Compound & Symmetry & Theory & Isochoric specific heat capacity (298 K) [J/(g K)] \\
\hline
cubic Zn$_{2}$Cd$_{6}$Ga$_{2}$Se$_{11}$ & #215 & ML-r²SCAN+rVV10 & 0.28 \\
Zr4Zn3CdAg8S16 & Fdd2 & ML-r2SCAN meta-GGA & 0.36 \\
hexagonal DyPdZn & #189 & ML-r2SCAN meta-GGA & 0.22 \\
NaCaMnOsO6 & P4mm & ML-r²SCAN+U & 0.48 \\
triclinic potassium ditungstate & #2 & ML-r2SCAN meta-GGA & 0.38 \\
orthorhombic NaSi$_{2}$N$_{3}$ & #36 & ML-r2SCAN meta-GGA & 0.73 \\
monoclinic Cu$_{2}$ZrTeSe$_{2}$ & #12 & ML-r2SCAN meta-GGA & 0.28 \\
Sr2Ag2SbN & P-6m2 & ML-r²SCAN+rVV10 & 0.27 \\
trigonal Ca$_{9}$Sb$_{2}$Te$_{6}$ & #162 & ML-r²SCAN+rVV10 & 0.30 \\
Li3AsO4 & R3c & ML-r2SCAN meta-GGA & 0.87 \\
orthorhombic sodium metavanadate & #60 & ML-r2SCAN meta-GGA & 0.77 \\
double perovskite cesium sodium yttrium chloride & - & ML-r²SCAN+rVV10 & 0.40 \\
monoclinic MoSnO$_{4}$ & #12 & ML-r²SCAN+U & 0.40 \\
orthorhombic ordered Ge$_{0.1}$Si$_{0.9}$C & #25 & ML-r2SCAN meta-GGA & 0.62 \\
orthorhombic NiMn$_{2}$Se$_{5}$ & #63 & ML-r2SCAN meta-GGA & 0.34 \\
orthorhombic BaSrLaAlS$_{5}$ & #36 & ML-r²SCAN+rVV10 & 0.37 \\